Estimates, from a fitted model

For each compound: ML-estimated thermal conductivity [W/(m K)]; ML-estimated atomic volume Ω [Å³]; ML-estimated bulk modulus [gigapascals]
CsLaTi$_2$O$_6$ 1.77 13.47 103
YbMg1.9Zn0.1Sb2 2.28 27.9 42.5
NaHg2InSe4 0.63 28.1 32.8
CuFe$_{1.4}$Sn$_{0.6}$S$_4$ 2.20 18.15 76
Zn$_8$Sn$_3$Ge 26.8 20.0 60
AgMgSn 83 22.5 62
Mg$_2$Ge$_{0.44}$Si$_{0.56}$ 4.05 21.5 54
LiBiFCl$_3$O$_3$ 0.91 18.57 24.9
SrIn4O7 4.12 13.43 150
TmTlO$_2$ 1.88 16.47 92
LaLu$_7$O$_{12}$ 4.62 14.37 157
ErSbCo 2.31 19.90 104
NiPtCl$_6$ 2.06 21.6 30.3
LiScMo$_2$S$_3$O$_{17}$ 2.22 13.60 31.0
InAg 68 20.2 68
CrAs2 6.4 16.08 121